Surrogate-model predictions

## wurtzite GaN (space group P63mc), Al on Ga's site next to interstitial Cr
surrogate HSE results
binding energy E_b (neutral pair from neutral constituents, energy cost of separating the pair): 0.07 eV

## monoclinic HfO₂ (space group #14), complex of a substitutional Cd impurity at the Hf site and interstitial H
ML-predicted HSE results
binding energy E_b (Cd_Hf′ + Hᵢ• → (Cd_Hf-Hᵢ)×, energy cost of separating the pair): 0.74 eV

## wurtzite ZnO, complex of a substitutional Ge impurity at the Zn site and interstitial F
estimated HSE results
binding energy E_b (neutral pair from neutral constituents, energy cost of separating the pair): 2.82 eV

## alpha-Al₂O₃, complex of a substitutional Ga impurity at the Al site and a substitutional Sc impurity at the Al site
ML-estimated HSE results
binding energy E_b (Ga_Al′′ + Sc_Al× → (Ga_Al-Sc_Al)′′, energy cost of separating the pair): 0.59 eV

## Si₂N₂O (space group #36), complex of a substitutional Cl impurity at the O site and a substitutional P impurity at the N site
ML-HSE results
binding energy E_b (Cl_O′ + P_N× → (Cl_O-P_N)′, energy cost of separating the pair): 0.39 eV

## β-Si₃N₄, complex of a substitutional La impurity at the Si site and a substitutional Nb impurity at the Si site
ML-predicted HSE results
binding energy E_b (La_Si′ + Nb_Si• → (La_Si-Nb_Si)×, energy cost of separating the pair): 0.97 eV

## h-BN (space group P63/mmc), Ag on B's site next to interstitial H
ML-estimated HSE results
binding energy E_b (Ag_B′ + Hᵢ• → (Ag_B-Hᵢ)×, energy cost of separating the pair): 3.26 eV

## 4H-SiC, complex of a substitutional As impurity at the Si site and interstitial Li
surrogate HSE results
binding energy E_b (neutral pair from neutral constituents, energy cost of separating the pair): 1.06 eV

## MgO (space group #225), complex of a substitutional Ag impurity at the Mg site and a substitutional Ga impurity at the Mg site
ML-HSE results
binding energy E_b (E_F at midgap, energy cost of separating the pair): 0.5 eV

## monoclinic ZrO₂ (space group #14), complex of a substitutional Ba impurity at the Zr site and a substitutional S impurity at the O site
ML-predicted HSE results
binding energy E_b (Ba_Zr′′ + S_O× → (Ba_Zr-S_O)′′, energy cost of separating the pair): 0.57 eV

## low quartz (SiO₂), complex of a substitutional Be impurity at the Si site and interstitial N
ML-HSE results
binding energy E_b (Be_Si× + Nᵢ• → (Be_Si-Nᵢ)•, energy cost of separating the pair): 3.91 eV

## w-AlN, complex of a substitutional Mn impurity at the Al site and interstitial C
ML-HSE results
binding energy E_b (Mn_Al′ + Cᵢ× → (Mn_Al-Cᵢ)′, energy cost of separating the pair): 0.96 eV

## cubic BAs (space group F-43m), Nb on B's site next to Si on B's site
ML-HSE results
binding energy E_b (Nb_B× + Si_B• → (Nb_B-Si_B)•, energy cost of separating the pair): 0.14 eV

## InGaZnO₄ (space group #10), complex of a substitutional Fe impurity at the Zn site and a Zn-site vacancy, modeled as an ordered alloy
estimated HSE results
binding energy E_b (Fe_Zn• + V_Zn′′ → (Fe_Zn-V_Zn)′, energy cost of separating the pair): 0.95 eV

## diamond cubic Si (space group #227), complex of a substitutional In impurity and interstitial N
ML-HSE results
binding energy E_b (neutral pair from neutral constituents, energy cost of separating the pair): 1.45 eV

## monoclinic Ga₂O₃, complex of a substitutional P impurity at the O site and a substitutional Si impurity at the Ga site
estimated HSE results
binding energy E_b (P_O••••• + Si_Ga• + h⁺ → (P_O-Si_Ga)•••••••, energy cost of separating the pair): -1.5 eV